Properties predicted by machine learning for materials that may not exist.

Task: estimate the ML-DFT-HSE06 result for glassy 78.9SiO₂-14.3Y₂O₃-6.9SrO (mol%) (remark: a learned potential made the glass).
Answer: estimated bandgap with tail states 5.78 eV

Task: estimate the ML-r²SCAN+D3 result for glassy Ge₂₉Te₆₅S₆ (remark: a learned potential made the glass).
Answer: estimated bandgap without tail states 0.97 eV